## a-Se-Sb-Sn (11 at.% Sb and 11 at.% Sn, balance Se)
ML-r2SCAN+D3 results
remark: a learned potential made the glass
formation energy: -0.08 eV/atom

## a-Se-Te-P-Ge (18 at.% Te, 13 at.% P and 9 at.% Ge, balance Se)
ML-r2SCAN+D3 results
remark: a learned potential made the glass
formation energy: -0.04 eV/atom

## amorphous Sb40Si35La25 oxynitride with 8% N
ML-r²SCAN results
remark: a learned potential made the glass
formation energy: -2.57 eV/atom

## a-SiTiScON (20.6 at.% Si, 10.7 at.% Ti, 4.3 at.% Sc, 55.4 at.% O and 9 at.% N)
ML-r²SCAN results
remark: a learned potential made the glass
formation energy: -2.74 eV/atom